compound & space group & functional & highest long-wavelength LO phonon frequency ω$_{LO}$ [cm^-1] \\
\hline
K2Li4La3Ga4B3O18 & P2/c & ML-r2SCAN & 1216 \\
Rb3Sc2Br9 & R-3c & ML-r2SCAN+rVV10 & 320 \\
Ba3LaSc2Ag3S9 & P1 & ML-r2SCAN+rVV10 & 370 \\
LaSbO$_3$ & R3c & ML-r2SCAN & 662 \\
Zn$_2$Co$_3$IrS$_8$ & R$\bar{3}$m & ML-r2SCAN & 410 \\
YScSe$_3$ & P2$_1$/m & ML-r2SCAN+rVV10 & 309 \\
BSbS$_4$ & I222 & ML-r2SCAN+rVV10 & 732 \\
Zn2GePS5 & P21 & ML-r2SCAN+rVV10 & 527 \\
SmHo$_3$S$_6$ & P2$_1$/m & ML-r2SCAN & 349 \\
BeZnSe$_2$ & Pna2$_1$ & ML-r2SCAN+rVV10 & 519 \\
NH$_4$Ni(HCO$_2$)F$_2$ & C2/c & ML-r2SCAN+U+rVV10 & 3620 \\
Rb2Ti4O9 & C2/m & ML-r2SCAN & 950 \\